formula; method; remark; modulus of elasticity in tension [GPa]
amorphous Fe75Co14Si11; ML-DFT-r2SCAN; "a learned potential made the glass; the modulus is about 15% above a fully relaxed glass's"; 156